compound  method  remark  density [g/cm³]
a-Si–Hf–Al–O (14.8 at.% Si, 12.8 at.% Hf, 6.9 at.% Al and 65.5 at.% O)  ML-r2SCAN+rVV10  a learned potential made the glass  5.01